Surrogate-model predictions for known or invented materials:

At the ML model of the study of adsorption in HSE06+D4 (starting from r²SCAN's structures) level, the (010) surface plane of HfNiB (Cmcm, orthorhombic) shows an E_ads(H) from HSE06+D4 of -1.02 eV.
According to an ML model of the study of adsorption in HSE06 (starting from r²SCAN's structures), the (001) surface plane of Zr₄NbNi₄P₄ (I4/m, tetragonal) has a hydrogen adsorption energy calculated with the HSE06 hybrid functional of -0.99 eV.
According to an ML model of the study of adsorption in HSE06+D4 (starting from r²SCAN's structures), the (100) surface plane of SrO (Fm3̄m, cubic) has an E_ads(F) from HSE06+D4 of 0.95 eV.
At the ML model of the study of adsorption in HSE06+D4 (starting from r²SCAN's structures) level, the (110) surface plane of RuIn₂Zr (P4/nbm, tetragonal) shows an E_ads(H) from HSE06+D4 of -0.72 eV.
At the ML-RPBE level, the (110) surface plane of RhGaGe (F4̄3m, cubic) shows a DFT-RPBE adsorption energy E_ads of O of 0.37 eV.
At the ML-RPBE level, the (113) surface plane of Ca₂Cu₄SbAs₃ (P4̄m2, tetragonal) shows a DFT-RPBE adsorption energy E_ads of N of 1.04 eV.
At the ML-RPBE level, the (100) surface plane of Mg₂CoGa₃ (Cmcm, orthorhombic) shows a DFT-RPBE adsorption energy E_ads of Cl of -1.61 eV.
According to an ML model of the study of adsorption in HSE06+D4 (starting from r²SCAN's structures), the (001) surface of NiHfO3 (Pnma) has an E_ads(O) from HSE06+D4 of 2.65 eV.
At the ML-RPBE level, the (111) surface of LiSn3 (Pm-3m) shows a DFT-RPBE adsorption energy E_ads of C of 4.26 eV.
According to ML-BEEF-vdW, on RPBE's structures, the (112̄0) surface plane of Ba₂AuSi (R3m, rhombohedral) has a N adsorption energy (BEEF-vdW) of -0.87 eV.
According to an ML model of the study of adsorption in HSE06+D4 (starting from r²SCAN's structures), the (110) surface plane of Cd₄TeO₇ (F4̄3m, cubic) has an E_ads(H) from HSE06+D4 of -1.19 eV.
According to ML-RPBE, the (112̄0) surface plane of YThNi₄Ge₂ (P6₃/mcm, hexagonal) has a DFT-RPBE adsorption energy E_ads of H of -0.71 eV.
At the ML-RPBE level, the (0001) surface plane of CaRh₁₂Cu₂₀Ga₃ (R3̄, rhombohedral) shows a DFT-RPBE OH adsorption energy of -0.17 eV.
According to ML-DFT (r2SCAN), the (100) surface plane of Ca₇WN₈ (Fm3̄m, cubic) has a r²SCAN adsorption energy of F of -1.79 eV.
According to ML-DFT (r2SCAN), the (101) surface plane of Y₂Fe₁₄B (P4₂/mnm, tetragonal) has a ΔE_NH₃* (r2SCAN) of -1.07 eV.
At the ML-RPBE level, the (0001) surface plane of La₃Zn₇Si₂ (R3̄m, rhombohedral) shows a DFT-RPBE adsorption energy E_ads of S of -2.29 eV.
At the ML-RPBE level, the (100) surface plane of BaIrO₃ (Pnma, orthorhombic) shows a DFT-RPBE adsorption energy E_ads of Cl of -0.83 eV.
According to ML-RPBE, the (001) surface plane of Y₅CO₄ (I4/m, tetragonal) has a DFT-RPBE adsorption energy E_ads of S of -2.49 eV.
According to ML-DFT (r2SCAN), the (110) surface plane of NbCu₁₂Te₁₆MoW₂ (P4, tetragonal) has a r²SCAN adsorption energy of F of -0.54 eV.
According to an ML model of the study of adsorption in HSE06+D4 (starting from r²SCAN's structures), the (111) surface plane of fluorite-type HgF₂ has an E_ads of CO (HSE06+D4) of -0.26 eV.
At the ML-RPBE level, the (110) surface plane of Sc₄Zr₂C₃S₃ (C2/c, monoclinic) shows a DFT-RPBE CO adsorption energy of -1.45 eV.
According to ML-RPBE, the (10-10) surface of CaTaP2 (P63/mmc) has a DFT-RPBE adsorption energy E_ads of N of -0.39 eV.
According to ML-DFT (r2SCAN), the (123̄2) surface plane of Mn₃Ir₄ (R3, rhombohedral) has a r²SCAN adsorption energy of F of -0.89 eV.
According to ML-RPBE, the (100) surface plane of ScOs₂As (Fm3̄m, cubic) has a DFT-RPBE adsorption energy E_ads of H of -0.70 eV.
At the ML model of the study of adsorption in HSE06+D4 (starting from r²SCAN's structures) level, the (110) surface plane of HfCu (Pm3̄m, cubic) shows an E_ads(H) from HSE06+D4 of -1.11 eV.
According to ML-RPBE, the (110) surface plane of MgRhGa₂ (Fm3̄m, cubic) has a DFT-RPBE adsorption energy E_ads of C of 3.36 eV.
At the ML-RPBE level, the (101) surface plane of TiInGe (Pnma, orthorhombic) shows a DFT-RPBE adsorption energy E_ads of O of -1.37 eV.
According to an ML model of the study of adsorption in HSE06 (starting from r²SCAN's structures), the (133̄) surface plane of V₃CrCoB₄ (Cm, monoclinic) has an oxygen adsorption energy calculated with the HSE06 hybrid functional of -1.88 eV.
At the ML-DFT (r2SCAN) level, the (110) surface plane of Au₂ZrGe (Fm3̄m, cubic) shows a r²SCAN adsorption energy of N of -0.91 eV.
According to ML-DFT (r2SCAN), the (201) surface plane of Ti₃S₄ (Cmmm, orthorhombic) has a r²SCAN adsorption energy of H of 0.27 eV.
According to ML-DFT (r2SCAN), the (105) surface plane of Zr₃Pt₂ (I4/mmm, tetragonal) has a r²SCAN adsorption energy of F of -2.83 eV.
According to an ML model of the study of adsorption in HSE06 (starting from r²SCAN's structures), the (101̄1) surface plane of Zn₂In₃ (P6₃/mmc, hexagonal) has a nitrogen adsorption energy calculated with the HSE06 hybrid functional of 1.18 eV.